Predictions of a model fitted to DFT

When a Ni2Ge contact to SiGe(100) is calculated with ML-r²SCAN, the interfacial energy γ is 0.74 J/m². We ran ML-r²SCAN+rVV10 on AgMg(110) bonded to Ti-ended tetragonal perovskite-structured PbTiO3(100) (remark: this method failed a lab check) and found that its work of separation is 1.27 J/m². We ran ML-r²SCAN with HSE06 band edges on hydrogen in an interstitial position in HoPdBi in F-43m (remark: further charges may be stable; 4f levels left out) and found that its (0/-) defect level above the top of the valence band is 0.00 eV. We ran ML-r²SCAN+rVV10 on Ac4Si2PO8Cl in P21/m and found that its effective hole mass is 1.79 m_0. We ran ML-r²SCAN on KCr5O8 in C2/m (at 300 K) and found that its κ_lat without phonon-isotope scattering is 13.9 W m⁻¹ K⁻¹. We ran an ML model of a learned potential on amorphous Al44Mg41Si15 oxide and found that its volumetric mass density is 2.79 g cm⁻³. When Pd3SiAs4 in Pnma is calculated with ML-HSE, the predicted E_gap is 0.00 eV. We ran ML-r²SCAN on Y2HfSe5 in Pnma and found that its electron band mass is 0.77 m_0. We ran ML-DD-RSH-CAM on Cu on Mg's site in BaMgAsF in P4/nmm (remark: further charges may be stable) and found that its (0/-) defect level above the top of the valence band is 0.88 eV. We ran ML-r²SCAN on largely disordered BeTi on top of amorphous ZrO2, with 7 O/nm² at the interface (remark: a learned potential made the glass) and found that its unrelaxed W_sep is 3.66 J/m². We ran ML-r²SCAN on LiVRhGa in F-43m and found that its electron band mass is 0.64 m_0. We ran ML-r²SCAN on the Nb6SiMo2W4 (110) surface in P42/nbc and found that its specific surface energy is 2.78 J/m². We ran ML-r²SCAN+rVV10 with HSE06 band edges on hexagonal BeO(10-10) grown on rhombohedral Ba2NF(10-14) and found that its VBO (BeO relative to Ba2NF) is -3.76 eV. When the Li5Nb4SbF30 (0001) surface in P3 is calculated with ML-r²SCAN+rVV10, the ionization potential (IP) is 10.27 eV. We ran ML-r²SCAN+rVV10 on amorphous In50Ga29Al14Zn7 oxide (remark: a learned potential made the glass) and found that its formation energy is -2.03 eV atom⁻¹. We ran ML-r²SCAN with HSE06 band edges on N on O's site in BaMnTiO5 in P3221 (in the growth that favours it most) (remark: further charges may be stable) and found that its formation energy with the Fermi level at midgap is 3.84 eV. When a neutral arsenic-site vacancy in TlGaAl2As4 in Pmn21 (As-rich conditions) is calculated with ML-r²SCAN+rVV10, the defect formation enthalpy ΔHf is 2.80 eV. When a CaGeO3/AgTaO3 heterostructure, (001) orientation, at the in-plane lattice constant of LaAl0.75Sc0.25O3 is calculated with an ML model of a dielectric-dependent hybrid with spin–orbit coupling (remark: this method failed a lab check), the CBO (AgTaO3 relative to CaGeO3) is 0.06 eV. When RbLiHfTe3 in Pnma is calculated with ML-HSE, the predicted E_gap is 1.08 eV. When monolayer ZrSe3 on AuAl2(111) is calculated with ML-r²SCAN+rVV10, the unrelaxed work of adhesion is 1.47 J/m². When cubic GeTe(111) contacted by cubic LuS(100) is calculated with ML-r²SCAN+rVV10 with HSE06 band edges (remark: this method failed a lab check), the Schottky barrier Φn is -0.01 eV. We ran ML-RPBE on the RbY2AsS2 (0001) surface in P-3m1 and found that its OH adsorption energy using the revised PBE functional of Hammer, Hansen and Nørskov is -0.27 eV. We ran ML-r²SCAN+rVV10 on H8C7SN3 in P63mc (T = 300 K) and found that its κ_lat without phonon-isotope scattering is 1.60 W m⁻¹ K⁻¹. We ran ML-r²SCAN on Nb2Pb4W2O15 in C2/m and found that its electron band mass is 1.23 m_0.